{"compound": "C14H12Cl2OS", "space_group": "No. 1", "method": "ML-r2SCAN+rVV10", "hole mass [m_e]": 9.4}
{"compound": "V2Ta2C3", "space_group": "No. 12", "system": "(1 0 1) slab", "method": "ML-r2SCAN", "surface energy [J/m²]": 2.24}
{"compound": "CoPt7Se3O17", "space_group": "No. 7", "system": "(1 0 -2) slab", "method": "ML-r2SCAN+rVV10", "surface energy [J/m²]": 1.26}
{"compound": "W44Co40Si16 glass (at.%)", "method": "ML-r2SCAN", "remark": "a learned potential made the glass", "formation energy [eV/atom]": 0.13}
{"compound": "Sc2TeSe2", "space_group": "No. 166", "system": "(11-26) slab", "method": "ML-r2SCAN", "ionization potential [eV]": 5.52}
{"compound": "Ti in Ru at 450 K", "method": "ML-r2SCAN", "free energy of segregation to grain boundaries [eV]": -0.28}
{"compound": "BaSF", "space_group": "No. 12", "system": "missing S atom", "method": "ML-DD-RSH-CAM", "remark": "further charges may be stable", "transition level above valence band (+1/0) [eV]": 1.07}
{"compound": "CuPd(110) on Nb2O5(110) (B-type pentoxide structure)", "method": "ML-r2SCAN+rVV10 with HSE06 band edges", "electron barrier [eV]": 1.41}